# Neural-network predictions (not calculations)

[ML-r2SCAN+rVV10, quasi-harmonic to first order] Ti5Si5Se4S [Pnma]: mean linear thermal expansion coefficient at 300 K from r2SCAN = 10.1 ×10⁻⁶ K⁻¹